Predictions of a model fitted to DFT for real and hypothetical materials

Q: What does ML-r2SCAN give for tetragonal C1 Ga2 S1 [I-42d]?
A: The maximum longitudinal piezoelectric strain coefficient is 1.7 pC/N.

Task: estimate the ML-r2SCAN+rVV10 and r2SCAN result for rhombohedral Ge7 Se8 Sn1 [R3m].
Answer: maximum longitudinal piezoelectric strain coefficient 57.0 pC/N

Task: estimate the ML-r2SCAN result for monoclinic SrTa2N4 (strontium tantalum nitride) [Cc].
Answer: maximum longitudinal piezoelectric strain coefficient 52.3 pC/N

Task: estimate the ML-r2SCAN+rVV10 and r2SCAN result for tetragonal MgCdSn2P4 (magnesium cadmium tin phosphide) [I-4].
Answer: maximum longitudinal piezoelectric strain coefficient 1.4 pC/N

Task: estimate the ML-r2SCAN result for rhombohedral Cu1 K3 N4 Sn4 [R3c].
Answer: maximum longitudinal piezoelectric strain coefficient 5.3 pC/N

Q: What does ML-r2SCAN give for tetragonal B1 Cu2 Ga1 Se4 [I-4]?
A: The maximum longitudinal piezoelectric strain coefficient is 0.7 pC/N.

Task: estimate the ML-r2SCAN and HSE06 result for monoclinic Ag2 B1 Ga1 O4 [Pc].
Answer: maximum longitudinal piezoelectric strain coefficient 7.0 pC/N

Task: estimate the ML-r2SCAN+rVV10 and r2SCAN result for tetragonal HoAgTe2 (holmium silver telluride) [P-421m].
Answer: maximum longitudinal piezoelectric strain coefficient 4.9 pC/N

Q: What does ML-r2SCAN+rVV10 and r2SCAN give for AsOF [P21]?
A: The maximum longitudinal piezoelectric strain coefficient is 19.4 pC/N.

Task: estimate the ML-r2SCAN result for orthorhombic Mn3 S2 Te2 V1 [Cmm2].
Answer: maximum longitudinal piezoelectric strain coefficient 5.6 pC/N

Q: What does ML-r2SCAN give for hexagonal Br1 C1 O3 Rb1 Sr1 [P-6m2]?
A: The maximum longitudinal piezoelectric strain coefficient is 1.2 pC/N.

Q: What does ML-r2SCAN give for monoclinic Li2 Na1 P6 S21 Sc3 [P21]?
A: The maximum longitudinal piezoelectric strain coefficient is 4.9 pC/N.

Task: estimate the ML-r2SCAN result for trigonal B1 O4 Ta1 [P3121].
Answer: maximum longitudinal piezoelectric strain coefficient 4.1 pC/N

Task: estimate the ML-r2SCAN+rVV10 and r2SCAN result for tetragonal CdAl2Se4 (cadmium aluminum selenide) [I-4].
Answer: maximum longitudinal piezoelectric strain coefficient 4.2 pC/N

Q: What does ML-r2SCAN and PBEsol+U give for monoclinic Mg2MnSe3 (magnesium manganese selenide) [Cc]?
A: The maximum longitudinal piezoelectric strain coefficient is 4.9 pC/N.

Q: What does ML-r2SCAN+rVV10 and r2SCAN give for HgZn2Te2S [Cmc21]?
A: The maximum longitudinal piezoelectric strain coefficient is 2.6 pC/N.

Q: What does ML-r2SCAN and HSE06 give for cubic Dy3Bi5O12 (dysprosium bismuth oxide) [I-43m]?
A: The maximum longitudinal piezoelectric strain coefficient is 2.9 pC/N.

Q: What does ML-r2SCAN+rVV10 and r2SCAN give for trigonal BeSe (beryllium selenide) [P3221]?
A: The maximum longitudinal piezoelectric strain coefficient is 2.1 pC/N.

Q: What does ML-r2SCAN+U and HSE06 give for rhombohedral Fe3 Gd1 O12 Y4 [R32]?
A: The maximum longitudinal piezoelectric strain coefficient is 4.0 pC/N.

Q: What does ML-r2SCAN give for KHSeO4 [P1]?
A: The maximum longitudinal piezoelectric strain coefficient is 8.4 pC/N.

Task: estimate the ML-r2SCAN result for triclinic Al2 Ca1 S6 Si1 [P1].
Answer: maximum longitudinal piezoelectric strain coefficient 16.1 pC/N

Task: estimate the ML-r2SCAN+rVV10 and r2SCAN result for MgGa2S4 [I-4].
Answer: maximum longitudinal piezoelectric strain coefficient 4.0 pC/N

Task: estimate the ML-r2SCAN result for NH4CdPO4 [Pna21].
Answer: maximum longitudinal piezoelectric strain coefficient 7.4 pC/N

Q: What does ML-r2SCAN give for MgCd2Se3 [Cc]?
A: The maximum longitudinal piezoelectric strain coefficient is 5.8 pC/N.

Task: estimate the ML-r2SCAN result for SrC2O2N2 [Cc].
Answer: maximum longitudinal piezoelectric strain coefficient 6.1 pC/N

Task: estimate the ML-r2SCAN+U and HSE06 result for Ba2NiTiO6 [P-42m].
Answer: maximum longitudinal piezoelectric strain coefficient 7.3 pC/N

Task: estimate the ML-r2SCAN+rVV10 and r2SCAN result for monoclinic B3 Bi2 Pb3 S12 Sc1 [P21].
Answer: maximum longitudinal piezoelectric strain coefficient 8.9 pC/N

Q: What does ML-r2SCAN+U+rVV10 and HSE06 give for rhombohedral Ga1 H1 O2 [R3m]?
A: The maximum longitudinal piezoelectric strain coefficient is 16.3 pC/N.

Task: estimate the ML-r2SCAN result for orthorhombic B2 Cr3 Mg1 O13 [Amm2].
Answer: maximum longitudinal piezoelectric strain coefficient 4.9 pC/N

Task: estimate the ML-r2SCAN+U and HSE06 result for HgTaMoO6 [P42nm].
Answer: maximum longitudinal piezoelectric strain coefficient 7.9 pC/N